formula	symmetry	case	theory	remark	result
Bi5Sn4Ba2	C2/m	-	ML-DFT-HSE06	-	estimated bandgap energy 0.00 eV
TiAl(101) on NaF(110) (rock salt structure)	-	-	ML-r²SCAN+rVV10 with HSE06 band edges	-	n-SBH 1.87 eV
Ni(001) on NaTaO3(001) (orthorhombic perovskite structure)	-	-	ML-r²SCAN+rVV10 with HSE06 band edges	-	n-SBH 0.38 eV
BaS	P21/c	(111) surface, from the bulk band edges	ML-DFT-HSE06	-	valence band maximum below the vacuum level 4.83 eV
ZrW2 on top of Si(111), with S segregated at the interface	-	-	ML-r²SCAN with HSE06 band edges	this method failed a lab check	n-SBH 0.35 eV
H29C30SN3O6	C2/c	-	ML-r²SCAN+rVV10	-	formation energy per atom -0.16 eV atom⁻¹
C12H8CuN4O2	P21	(10-2) surface, from the bulk band edges	ML-DFT-r2SCAN	-	valence band maximum below the vacuum level 5.56 eV
La12Mg6Ni2Ag3Au	Pca21	(010) surface	ML-RPBE	-	RPBE ΔE_ads(*O) -2.86 eV
melt-quenched amorphous Al0.56Mg0.19Hf0.17La0.08O1.047N0.295	-	-	ML-r²SCAN+rVV10	a learned potential made the glass	mass density ρm 4.82 g cm⁻³
melt-quenched amorphous 71SiO2·17.4Ta2O5·11.6La2O3	-	-	an ML model of a learned potential	-	ρ_mass 4.42 g cm⁻³
monolayer ZrNCl/HfSiS	-	-	ML-r²SCAN+rVV10 with HSE06 band edges	this method failed a lab check	n-SBH 0.30 eV
Ga2Cd2S5	C2	N_{S} center	an ML model of the study of a defect (r²SCAN, against HSE06's band edges)	further charges may be stable	defect formation energy at mid-gap under the most favorable growth conditions 2.34 eV